Estimates, from a fitted model

For each compound: ML-estimated high-frequency relative permittivity; ML-estimated Debye temperature θ_D [K]; ML-estimated bulk modulus K [GPa]; ML-estimated formation enthalpy [eV/atom]; ML-estimated melting point [K]
Fe0.32Cu0.68Cr2O4, 5.8 527 170 -2.0 1877
Ce9Zn26As12, 15.1 279 76 -0.68 1373
F4MnSr (Cmc21), 2.05 354 66 -3.6 1235
Bi0.23Ce0.77VO4, 4.33 375 109 -2.9 1725
MnBi0.17Sb1.83Te4, 30.1 165 30.0 -0.25 890
Ca2Y12Mg2O22, 3.70 512 141 -3.8 2280
Cu2ZnGeS1.1Se2.9, 8.3 279 71 -0.48 1161
Rb2Li2GeO4, 2.72 325 47.7 -2.1 1195
NaHg3S2, 7.2 134 26.4 -0.41 701
Ge(Y3O5)4, 3.60 504 151 -3.8 2407
europium tantalate, 4.40 401 170 -3.4 2200
BaCoF5, 2.48 281 41.7 -3.1 976
ZrNF, 5.2 513 167 -2.8 2105
BiSbSeS2, 15.6 187 37.5 -0.30 917
CoN3, 8.0 533 107 0.52 845
Sn0.92Ca0.08Se, 18.5 201 37.7 -0.54 1038
MgPr2O4, 4.30 457 135 -3.5 2156
PbSe0.2O1.8, 4.69 190 55 -1.1 1102
GeV4O8, 5.9 585 192 -2.4 1955
CoScO3, 6.1 616 215 -2.6 1990
Fe4Se3S, 9.5 217 35.9 -0.41 1251
ClF, 2.95 167 7.7 -0.50 176
ordered MgSi0.25Sn0.75P2, 7.9 362 67 -0.44 1216
LiSb(SiO3)2, 3.05 420 54 -2.6 1099
Er0.3Lu1.7O3, 3.61 385 157 -3.9 2618
CaF1.9Cl0.1, 2.13 484 80 -4.2 1568
CoCl3, 4.42 228 23.1 -0.9 515
Fe1.8Ga0.2O3 (R-3c), 6.2 576 210 -1.8 1706
CuF (F-43m), 3.46 225 63 -1.2 867
Ba3Ti2O7, 4.36 374 104 -3.4 1795
Tm2MgGeSb4, 14.3 224 62 -0.63 1247